Estimated by a model fitted to DFT

α-Al2O3, (S_O + F_i) complex by ML-predicted HSE06 -> binding energy (positive if they attract) (Fermi level at the valence band's top) 1.99 eV